# Properties predicted by machine learning for materials that may not exist (not simulated directly)

When P substituting for Ca ($\mathrm{P_{Ca}}$) in orthorhombic dicalcium germanide is calculated with ML-r2SCAN with HSE06 band edges (remark: further charges may be stable), the transition level ε(−/0) measured down from the CBM is 0.4 eV. We ran ML-DD-RSH-CAM on Al substituting for Ge ($\mathrm{Al_{Ge}}$) in Ge$_7$B$_{25}$ (space group P1) (remark: further charges may be stable) and found that its transition level ε(−/0) measured down from the CBM is 1.5 eV.